Estimates from a network trained on simulations for real and hypothetical materials

Within ML-r²SCAN+rVV10, monolayer antimonene on Mg(0001) is found to have an unrelaxed work of separation W_sep of 0.5 J/m2.
monolayer ZrS2 on Ta2Se was studied in ML-r²SCAN+rVV10, where its unrelaxed work of separation W_sep equals 0.4 J/m2.
Within ML-r²SCAN+rVV10, monolayer WSi2N4 on Ru(10-10) is found to have an unrelaxed work of separation W_sep of 0.6 J/m2.
Within ML-r²SCAN+rVV10, 1L-MoTe2 on a Sb(0001) electrode is found to have an unrelaxed work of separation W_sep of 0.3 J/m2.
Within ML-r²SCAN+rVV10, 1L-ZrS2 on an Ir(111) electrode is found to have an unrelaxed work of separation W_sep of 1.7 J/m2.
1L-BiOBr on a Cu(100) electrode was studied in ML-r²SCAN+rVV10, where its unrelaxed work of separation W_sep equals 0.5 J/m2.
1L-ZrNCl on a TiTe2 electrode was studied in ML-r²SCAN+rVV10, where its unrelaxed work of separation W_sep equals 0.2 J/m2.
Within ML-r²SCAN+rVV10, 1L-WSe2 on an IrO2(110) electrode is found to have an unrelaxed work of separation W_sep of 0.5 J/m2.
monolayer BiOCl on TiN(110) was studied in ML-r²SCAN+rVV10, where its unrelaxed work of separation W_sep equals 1.5 J/m2.
Within ML-r²SCAN+rVV10, monolayer BiOCl on Ru(11-20) is found to have an unrelaxed work of separation W_sep of 0.9 J/m2.
monolayer Bi2Te3 on As(01-12) was studied in ML-r²SCAN+rVV10, where its unrelaxed work of separation W_sep equals 0.3 J/m2.
Within ML-r²SCAN+rVV10, monolayer PtSe2 on CuZn(110) is found to have an unrelaxed work of separation W_sep of 0.9 J/m2.
1L-WSe2 on a ZrC(100) electrode was studied in ML-r²SCAN+rVV10, where its unrelaxed work of separation W_sep equals 0.5 J/m2.
Within ML-r²SCAN+rVV10, 1L-SnO on a Ga(010) electrode is found to have an unrelaxed work of separation W_sep of 1.0 J/m2.
1L-MoSSe (S side down) on a HfTe2 electrode was studied in ML-r²SCAN+rVV10, where its unrelaxed work of separation W_sep equals 0.3 J/m2.
Within ML-r²SCAN+rVV10, monolayer PtS2 on CoSi2(111) is found to have an unrelaxed work of separation W_sep of 0.6 J/m2.